Approximate values from a learned model for known or invented materials:

compound & symmetry & method & result \\
\hline
Hg$_{2}$Mn$_{2}$SeF$_{6}$ & Fd$\bar{3}$m, #227 & ML-r2SCAN+U & bulk modulus B 85 GPa \\
Ag$_{4}$LiCa$_{3}$O$_{8}$ & C2/m, #12 & ML-r2SCAN meta-GGA & Drude plasma frequency 2.15 eV \\
Ce(001) on KCl(110) (rock salt structure) & - & ML-r2SCAN+rVV10 with HSE06 band edges & electron injection barrier 1.22 eV \\
FrFe$_{2}$Cl$_{7}$ & Cm, #8 & ML-r2SCAN+U+rVV10 & CBM effective mass 31 m₀ \\